Estimates, from a fitted model

# ML-estimated bandgap [eV]; ML-estimated enthalpy of formation [eV/atom]; ML-estimated mean atomic volume [Å^3]; ML-estimated compression modulus [GPa]; ML-estimated highest phonon frequency [cm^-1]
Cu2Te0.92Se0.08: 1.02 -0.14 18.7 71 215
LaDyS3: 2.22 -2.40 24 78 328
BiClO4: 4.24 -0.47 15.1 45 960
Ag0.8Cu1.2Se4W: 1.63 -0.31 25 22 297
Rb2ZrIn0.3Br5.7: 2.84 -1.85 34 14 239
Ta0.06Hg2Ru1.94O7: 0.52 -0.91 12.3 160 730
RuGe2 (space group Pnma): 0.40 -0.28 15.4 170 316
Cs0.9K0.1SnI3: 1.29 -1.02 45 14 96.5
K2Te4Tm2Mg3S3: 2.47 -1.59 28 35 302
TbCr0.9Fe0.1O3: 2.64 -3.17 11.1 200 703
Mn0.11TePb0.89: 0.41 -0.37 32 40 57.8
Rb2ZnGeO4: 4.63 -2.01 16.8 59 799
Mg0.83Zn0.17O: 6.29 -2.89 9.4 160 584
Li14Sb3Pb3Br9O10: 3.49 -1.72 18.0 31 679
RbMg0.23W1.77O6: 3.45 -2.32 14.9 78 1016
Ti0.94V0.06O2: 3.08 -3.23 10.7 200 830
CsNd0.25Sm0.75Te2: 2.05 -1.60 40 26 152
Hf0.4SiSn0.6O4: 5.29 -2.89 11.9 170 1039
La1.98Nd0.02O3: 5.42 -3.74 17.1 110 483
Li2NaCrCl6: 2.72 -1.82 21 25 385
AgZn2InSe4: 1.42 -0.64 25 53 225
AlMo4Se4Te4: 0.41 -0.60 23 70 389
GdAl3Pb1.25Mn0.75O8: 3.57 -2.92 13.6 110 892
BeMg4Se5: 4.23 -1.38 24 56 469